## V15Ga7Ag7MoW2 in Pmm2, (001) surface
ML-r2SCAN results
work function: 4.17 eV

## interface between Tl and Ge(111)
ML-r2SCAN results
interface energy: 0.56 J/m²

## AlZnNOF6 in Imma
ML-r2SCAN+rVV10 results
mean electron mass: 11.8 m_e

## Pd6Bi9Sc2Y in P3m1
ML-r2SCAN+rVV10 results
predicted band gap: 0.00 eV